A fitted model's guesses (not simulated directly):

We ran ML-HSE06+SOC on the GaAs0.125P0.625Sb0.25/GaAs heterojunction grown on In0.25Al0.75As(001) (remark: this method failed a lab check) and found that its CBO (GaAs − GaAs0.125P0.625Sb0.25) is -0.31 eV.
When the ZrNi/GaN (000-1) interface is calculated with ML-r2SCAN with HSE06 band edges (remark: this method failed a lab check), the Schottky barrier height for electrons is 0.54 eV.
When Cd(0001) on Si-ended Mo3Si(110) (A15 structure) is calculated with ML-r2SCAN+rVV10 (remark: this method failed a lab check), the interface separation energy is 1.60 J/m².
When BiAg2YbO4 (C2/m, #12) (temperature: 300) is calculated with ML-r2SCAN meta-GGA, the direction-averaged phonon thermal conductivity of the isotopically pure crystal at room temperature from the Boltzmann transport equation with r2SCAN is 5.5 W m-1 K-1.
We ran ML-r2SCAN+rVV10 on an AlNO4(010) slab (P2/c, #13) and found that its ionization energy is 8.26 eV.
We ran ML-HSE06 hybrid DFT on Mo2Sn2CrVO12 (P2/c, #13) and found that its estimated bandgap is 1.79 eV.
When Sc/Ir site exchange in Sc2Ir (Cmcm, #63) (charge: 0) is calculated with ML-r2SCAN meta-GGA, the site-exchange energy for two neighboring atoms is 2.72 eV.
When YGa2 on Ge(001) is calculated with ML-r2SCAN meta-GGA, the interfacial energy is 0.34 J/m².